Approximate values: calculated results with some random noise added.

The approximate r2SCAN meta-GGA prediction for the Em (3D) of Va_Ti-mediated Mn_Ti diffusion in TiN (Fm-3m, rock-salt) is about 3.6 eV.
Using approximate r2SCAN meta-GGA, we find that the highest TS energy among impurity hops for Va_Ag-mediated In_Ag diffusion in Ag (Fm-3m, fcc) is 0.44 eV.
The entry for the SnO/BiTeCl vdW heterojunction records the approximate r²SCAN+rVV10 with HSE06 band edges conduction band discontinuity ΔEc (positive if higher in SnO) as about 3.13 eV.
As for nickel containing dissolved cobalt at 400 kelvin, the grain boundary segregation free energy with approximate r2SCAN meta-GGA comes out at -0.10 eV.
Our approximate HSE06 hybrid DFT estimate of the E(−/3−) - E_VBM for Ta on Hf's site next to a vacancy of Zr in HfZrO4 (Pc, an ordered alloy) (remark: Ta_Hf–v_Zr can rearrange into a lower defect) is about 1.53 eV.
Checked the approximate PBE0 binding energy for La_Hf[−] + Y_Hf[−] → (La_Hf–Y_Hf)[2−] (isolated defects minus complex) for a La–Y defect pair (La_Hf–Y_Hf) in monoclinic HfO₂ and got 0.31 eV.
